Estimates from a network trained on simulations for known or invented materials (not first-principles results)

At the ML-r²SCAN+rVV10 with HSE06 band edges level, P4/mmm NbRu(101) on Fm-3m ZnBr2(110), fit 2 (remark: this method failed a lab check) shows an electron injection barrier of 0.92 eV.

According to ML-r²SCAN+rVV10 with HSE06 band edges, a LaMg2(100) (Fd-3m) contact to Si(100) (Fd-3m) (remark: this method failed a lab check) has an electron injection barrier of 0.36 eV.

At the ML-r²SCAN+rVV10 with HSE06 band edges level, Cmmm Ta5B6(010) on Pm-3m BaZrO3(100), fit 2 (remark: this method failed a lab check) shows an electron injection barrier of 1.46 eV.

According to ML-r²SCAN+rVV10 with HSE06 band edges, a W5Si3(110) (I4/mcm) contact to AlAsO4(01-12) (P3121) (remark: this method failed a lab check) has an electron injection barrier of 1.42 eV.

At the ML-r²SCAN+rVV10 with HSE06 band edges level, a Rh(110) (Fm-3m) contact to Rb2O(110) (Fm-3m) (remark: this method failed a lab check) shows an electron injection barrier of 0.80 eV.

At the ML-r²SCAN+rVV10 with HSE06 band edges level, a Lu(0001) (P63/mmc) contact to InGaO3(10-10) (P63/mmc) (remark: this method failed a lab check) shows an electron injection barrier of -0.13 eV.

At the ML-r²SCAN+rVV10 with HSE06 band edges level, a NiGe(101) (Pnma) contact to HfO2(100) (P42/nmc), coincidence cell 2 (remark: this method failed a lab check) shows an electron injection barrier of 2.63 eV.

At the ML-r²SCAN+rVV10 with HSE06 band edges level, a PrMg2(100) (Fd-3m) contact to Sb2Se3(100) (Pnma) (remark: this method failed a lab check; 4f levels left out) shows an electron injection barrier of 0.37 eV.

At the ML-r²SCAN+rVV10 with HSE06 band edges level, an AuSn4(010) (Ccce) contact to Bi2O2Se(101) (I4/mmm) (remark: this method failed a lab check) shows an electron injection barrier of -0.47 eV.

At the ML-r²SCAN+rVV10 with HSE06 band edges level, a Pt(100) (Fm-3m) contact to Ga2AsP(001) (P-4m2) [zincblende (100)] (remark: this method failed a lab check) shows an electron injection barrier of 1.16 eV.

According to ML-r²SCAN+rVV10 with HSE06 band edges, a Gd2BiO2(001) (I4/mmm) contact to AlP(110) (F-43m) (remark: this method failed a lab check; 4f levels left out) has an electron injection barrier of 0.57 eV.

According to ML-r²SCAN+rVV10 with HSE06 band edges, a Zr(10-10) (P63/mmc) contact to ZnF2(110) (P42/mnm) (remark: this method failed a lab check) has an electron injection barrier of 0.87 eV.

According to ML-r²SCAN+rVV10 with HSE06 band edges, a Cu(110) (Fm-3m) contact to Te2SO7(010) (Pmn21) (remark: this method failed a lab check) has an electron injection barrier of 0.63 eV.

At the ML-r²SCAN+rVV10 with HSE06 band edges level, a TmMg(100) (Pm-3m) contact to CsH(100) (Fm-3m) (remark: this method failed a lab check; 4f levels left out) shows an electron injection barrier of 0.14 eV.

According to ML-r²SCAN+rVV10 with HSE06 band edges, a TiN(100) (Fm-3m) contact to BaF2(111) (Fm-3m), coincidence cell 3 (remark: this method failed a lab check) has an electron injection barrier of 1.56 eV.

According to ML-r²SCAN+rVV10 with HSE06 band edges, a ScAl3(100) (Pm-3m) contact to SnO2(100) (P42/mnm) (remark: this method failed a lab check) has an electron injection barrier of -0.61 eV.